These calculated values have been blurred a little, so none is exact

| Compound | Symmetry | Case | Theory | Remark | Result |
|---|---|---|---|---|---|
| Hf0.5Zr0.5O2 in hafnia's polar orthorhombic form, with Hf and Zr in alternate (001) planes | - | 1NN complex of a vacancy left by a missing O atom with one Sr atom in place of a host Hf atom | approximate HSE06 | the host may rearrange around Sr_Hf–v_O(+2) | pair binding energy (Sr_Hf(0) + v_O(+2) → Sr_Hf–v_O(+2)) 0.3 eV |
| Al2O3 | - | F_O-V_O pair carrying total charge +1, θ-phase | approximate HSE06 | At the highest saddle the closed shell isn't the lowest electronic state | migration barrier (along [0 1 0]) 3.82 eV |
| crystalline InGaZnO4, with Ga and Zn ordered in rows | - | H interstitial and substitutional Al on the Zn site on neighbouring sites | approximate HSE06 | - | binding energy for Al_Zn(+1) + H_i(+1) → Al_Zn–H_i(+2) -0.25 eV |
| BN | F-43m | Br in interstitial configuration in the +1 charge state, zinc-blende | approximate HSE06 | - | migration energy (in all three dimensions) 5.56 eV |
| monoclinic ZrO2 | P21/c | Mg on Zr's site next to Y on Zr's site | approximate HSE06 | the host may rearrange around Mg_Zr–Y_Zr(+1); the host may rearrange around Mg_Zr(+1) | pair binding energy at total charge +1 1.2 eV |
| diamond cubic Si | Fd-3m | first-neighbour pair formed by a single Ga atom replacing Si and a single Si interstitial | approximate HSE06 | Ga_Si–Si_i(+1) has rearranged away from the named sites | pair binding energy for a Fermi level at the valence band's top 1.96 eV |
| germanium | - | Al on the Ge sublattice as a nearest neighbour of substitutional Sn on the Ge site | approximate HSE06 | - | complex binding energy with E_F at the conduction band's bottom -0.29 eV |
| CdTe | F-43m | substitutional Na on the Cd sublattice diffusing with a Cd vacancy carrying total charge -3, zinc-blende | approximate r2SCAN | The guest and the vacancy have formal charges of one sign, so they may repel, and be kept together only by the definition; In r2SCAN a form with the empty site further from the guest, or the host further rearranged, lies up to 0.2 eV below the lowest compact form | energy barrier for diffusion (excluding formation) (in all three dimensions) 0.3 eV |
| wurtzite AlN | - | Sc substituting for Al and Ge substituting for Al side by side | approximate HSE06 | - | +1/-1 level relative to the VBM 4.76 eV |
| β-Ga2O3 | - | complex of a H_i interstitial and an extra, interstitial oxygen atom | approximate HSE06 | - | pair binding energy for a Fermi level at the host's own trapped hole's level -0.19 eV |
| α-quartz SiO2 | - | Mg_Si-Zr_Si complex | approximate HSE06 | Mg_Si–Zr_Si(0) has rearranged away from the named sites; the host may rearrange around Mg_Si–Zr_Si(0); the host may rearrange around Mg_Si(+1); a lower state of Mg_Si(+1) may be missing | binding energy (Fermi level at the valence band's top) 0.57 eV |
| Si2N2O | Cmc21 | Al_Si-V_N complex | approximate HSE06 | Al_Si–v_N can rearrange into a lower defect; v_N(0) can rearrange into a lower defect; v_N can rearrange into a lower defect | neutral complex dissociation energy 3.89 eV |
| 3C-SiC | F-43m | nearest-neighbour configuration of the C vacancy and the O_C substitutional defect | approximate HSE06 | - | transition level above valence band (+2/+1) 1.63 eV |
| Ta | Im-3m | Mn migration by the vacancy mechanism, bcc, on Ta's site, paired with a vacancy of Ta | approximate r2SCAN | - | hopping barrier for long-range diffusion (in all three dimensions) 0.82 eV |
| monoclinic HfO2 | - | S_O-Sn_Hf complex | approximate HSE06 | the host may rearrange around S_O–Sn_Hf(+6); S_O–Sn_Hf(+6) may not be converged; a level of S_O–Sn_Hf may be missing | +6/+4 charge-state transition energy above the VBM 1.48 eV |
| zinc-blende GaAs | F-43m | B_Ga-Cu_Ga pair | approximate HSE06 | - | position of the 0/-1 level above the VBM 0.39 eV |
| bixbyite In2O3 | - | N on O's site next to a vacancy of O | approximate HSE06 | the host may rearrange around N_O–v_O(+4) | fixed-charge binding energy for N_O(+2) + v_O(+2) → N_O–v_O(+4) -0.72 eV |
| beta-Si3N4 | P63/m | complex of Si replacing a N atom and Si on the N site | approximate HSE06 | - | binding energy of the neutral pair 5.27 eV |
| zinc-blende SiGe | F-43m | substitutional As on the Si sublattice next to interstitial O, an ordered alloy | approximate HSE06 | As_Si–O_i(+1) can rearrange into a lower defect | binding energy, neutral complex from neutral partners 0.34 eV |
| zinc-blende GaSb | - | first-neighbour pair formed by a single H interstitial and a vacancy on the Sb sublattice | approximate HSE06 | v_Sb–H_i can rearrange into a lower defect | location of ε(+2/0) above the valence band edge 0.3 eV |
| InGaAs2 | - | +1 state of interstitial B atoms, ordered zinc-blende | approximate r2SCAN | - | activation energy for migration (within the (0 0 1) plane) 0.87 eV |
| wurtzite GaN | - | extra Li atom between lattice sites with substitutional Mn on the Ga site as its nearest neighbour | approximate HSE06 | - | binding energy of the complex formed via Mn_Ga(-1) + Li_i(+1) → Mn_Ga–Li_i(0) 0.8 eV |
| ZrSiO4 | I41/amd | nearest-neighbour configuration of F occupying one O site and P occupying one Si site | approximate HSE06 | some electrons of F_O–P_Si(-4) may be the host's own; the host may rearrange around F_O(-1); some electrons of P_Si(-3) may be the host's own | complex binding energy with E_F at the host's own trapped electron's level 1.77 eV |
| HfSiO4 | I41/amd | F on O's site next to F on O's site | approximate HSE06 | F_O–F_O(0) has rearranged away from the named sites; the host may rearrange around F_O–F_O(0); the host may rearrange around F_O–F_O(-2) | (0/-2) level measured from the valence band maximum 6.24 eV |
| alpha-quartz GeO2 | P3121 | substitutional Hf on the Ge site with the Ge monovacancy as its nearest neighbour | approximate HSE06 | Hf_Ge–v_Ge(-2) can rearrange into a lower defect | ε(-1/-2) − E_V 4.43 eV |
| anatase TiO2 | - | complex of the O vacancy and a vacant O site | approximate HSE06 | - | binding energy (positive if they attract) (between neutral defects) -0.34 eV |
| hcp Co | - | Pd(Co) diffusing via V(Co) | approximate r2SCAN | - | rate-limiting migration barrier (in all three dimensions) 1.15 eV |
| 2H-WSe2 | - | Cl-on-Se substitution directly beside substitutional Mo on the W site | approximate HSE06 | - | fixed-charge binding energy for Cl_Se(0) + Mo_W(0) → Cl_Se–Mo_W(0) 0.33 eV |
| bulk 2H-WS2 | - | carbon replacing a sulfur atom next to oxygen on the sulfur site | approximate HSE06 | C_S–O_S(0) has its parts in two layers; C_S–O_S(-1) has its parts in two layers | 0/-1 ionization level above the VBM 0.76 eV |
| La2O3 | - | vacancy-assisted C on O sites (with V_O), q = 0, hexagonal | approximate r2SCAN | - | migration barrier (within the (0 0 1) plane) 0.37 eV |
| bixbyite Sc2O3 | - | Ca(Sc) diffusing via V(Sc) [-4] | approximate HSE06 | The guest and the vacancy have formal charges of one sign, so they may repel, and be kept together only by the definition | migration barrier (in all three dimensions) 2.8 eV |
| Y2O3 | Ia-3 | In migration by the vacancy mechanism, bixbyite, on Y's site, paired with a vacancy of Y, charge -3 | approximate HSE06 | - | activation energy for migration (in all three dimensions) 2.13 eV |